Surrogate-model predictions

1. Ce(001)/W2C(101) interface: ML-r2SCAN+rVV10 (remark: this method has passed no lab check, and failed one on pairs that react) ideal work of separation 4.05 J/m²
2. tetragonal Ti4O5(001)/orthorhombic YF3(010) interface: ML-r2SCAN+rVV10 (remark: this method failed a lab check: work of separation) ideal work of separation 0.91 J/m²
3. tetragonal Fe2B(001)/tetragonal Ti5Te4(110) interface: ML-r2SCAN+rVV10 ideal work of separation 2.1 J/m²
4. I41/amd Mo2N(001) on Pm-3m SrMg(111): ML-r2SCAN+rVV10 ideal work of separation 2.14 J/m²
5. SiO2(100) [P4_12_12]/cubic LiAlGe(110) interface: ML-r2SCAN+rVV10 ideal work of separation 2.28 J/m²
6. cubic Sc3InN(100)/cubic Sc2O3(100) interface: ML-r2SCAN+rVV10 (remark: this method failed a lab check: work of separation) ideal work of separation 1.65 J/m²
7. cubic Rh2P(110)/rhombohedral NdAlO3(10-14) interface: ML-r2SCAN+rVV10 (remark: this method failed a lab check: work of separation) ideal work of separation 1.35 J/m²
8. cubic Pt(100)/SiO2(110) [I-42d] interface: ML-r2SCAN+rVV10 (remark: this method failed a lab check: work of separation) ideal work of separation 1.68 J/m²
9. rhombohedral B13C2(01-12)/orthorhombic Ge2ON2(110) interface: ML-r2SCAN+rVV10 (remark: this method failed a lab check: work of separation) ideal work of separation 3.91 J/m²
10. Pm-3m HoRh(110) on P41212 Ti5Si4(101): ML-r2SCAN+rVV10 ideal work of separation 3.09 J/m²
11. hexagonal Ho(0001)/tetragonal TiH2(101) interface: ML-r2SCAN+rVV10 ideal work of separation 2.42 J/m²
12. tetragonal BaSe3(001)/rhombohedral BaGeF6(10-10) interface: ML-r2SCAN+rVV10 ideal work of separation 0.33 J/m²
13. Pd(001)/C-terminated Ti3AlC(001) interface: ML-r2SCAN+rVV10 (remark: this method has passed no lab check, and failed one on pairs that react) ideal work of separation 4.08 J/m²
14. P63mc InN(10-10) on P-3m1 Nd2O2Se(0001): ML-r2SCAN+rVV10 ideal work of separation 1.28 J/m²
15. rhombohedral Mo3Te4(10-11)/orthorhombic TlF(100) interface: ML-r2SCAN+rVV10 (remark: this method failed a lab check: work of separation) ideal work of separation 0.36 J/m²
16. cubic ThN(100)/orthorhombic TiGe2(001) interface: ML-r2SCAN+rVV10 ideal work of separation 2.1 J/m²